| Crystal | Symmetry | Case | Theory | Remark | Result |
|---|---|---|---|---|---|
| tetragonal La2In3Ga10Ir6Ru4 | #129 | - | ML-r2SCAN meta-GGA | - | plasma energy 3.03 eV |
| tetragonal MgZnSn2As4 | #82 | magnesium vacancy defect | ML-r²SCAN+rVV10 with HSE06 band edges | further charges may be stable | (0/1+) thermodynamic transition level above the valence band edge 0.36 eV |
| HgLa2Se4 | I-42d | - | ML-r²SCAN+rVV10 | - | average LTC at room temperature excluding isotope scattering, from r2SCAN Boltzmann transport calculations 0.83 W/(m·K) |
| crystalline Ir3Cr/a-HfSiO4 interface | - | - | ML-r2SCAN meta-GGA | a learned potential made the glass; this method failed a lab check | eWF 5.14 eV |
| tetragonal GaInSb2 | #122 | indium diffusing interstitially, ion charge: 3, path: the easiest | ML-HSE06 on a learned potential's paths | - | migration barrier Em 0.70 eV |
| Pt3Sn (111) contact to 1L-BiOI | - | - | ML-r²SCAN+rVV10 with HSE06 band edges | this method failed a lab check | ΦBn 0.02 eV |
| AgNbO3/PbSn0.5Ti0.5O3 on SrTiO3(001) | - | - | an ML model of a dielectric-dependent hybrid + spin-orbit coupling | this method failed a lab check | CBO (PbSn0.5Ti0.5O3 relative to AgNbO3) 0.93 eV |
| orthorhombic Ba4Sb2AsSe | #42 | - | ML-r²SCAN+rVV10 | - | plasma energy 1.84 eV |
| largely disordered PtTi/a-Al2O3 interface | - | - | ML-r2SCAN meta-GGA | a learned potential made the glass; this method failed a lab check | eWF 4.03 eV |
| amorphous Si62Y23Al15 oxide | - | - | ML-HSE06 hybrid DFT | a learned potential made the glass | estimated gap with tail states 5.83 eV |
| tetragonal Na4TiTe4 | #121 | - | ML-HSE06 hybrid DFT | - | electronic dielectric constant 4.82 |
| rhombohedral CuCd2O3 | #166 | cadmium vacancy migration, ion charge: 2, path: the easiest | ML-r²SCAN on a learned potential's paths | - | migration barrier Em 0.80 eV |